rhombohedral Cs2Nd2GeI6O21 (No. 148) | ML-DFT-r2SCAN | widest phononic band gap: 169 cm⁻¹
monoclinic Sr4GaNbO8 (No. 14), (10-1) face | ML-DFT-r2SCAN | azimuthally averaged tensile surface stress: 0.66 N/m
trigonal Cs3As2I9 (No. 164) | ML-r²SCAN+rVV10 | effective hole mass for density of states calculations: 2.36 m_e
trigonal Cs3BaGe2Br9 (No. 164) | ML-r²SCAN+rVV10 shifted to the HSE06 gap | ideal solar cell efficiency η (thickness L = 0.5 μm, direct absorption): 7.9 %
CuHg2AlSe4 (I-42m), (001) surface | ML-r²SCAN+rVV10 | predicted E_gap at the surface: 0.17 eV
tetragonal Al15V6Ag3O41 (No. 139) | ML-DFT-r2SCAN | Debye temperature θD: 676 K
tetragonal TaNi4Al5 (No. 123) | ML-DFT-r2SCAN | interband ε2 at 0.75 eV: 43.0
Ca3Sc2Si3O12 garnet | ML-r²SCAN+SOC | spin-splitting coefficient α for conduction electrons: 0.0000 eV Å
cubic MoNi6Si (No. 225) | ML-DFT-r2SCAN | bulk modulus of elasticity: 240 GPa
orthorhombic TlHoPo2 (No. 63) | ML-r²SCAN+rVV10 | Poisson's ratio σ: 0.262
tetragonal CaHf4O9 (No. 82) | ML-DFT-r2SCAN | predicted derivative of the band gap with respect to ln V: -0.07 eV
NbPd2Pt (Pmn21) | ML-DFT-r2SCAN | elastic tensor component C33: 351 GPa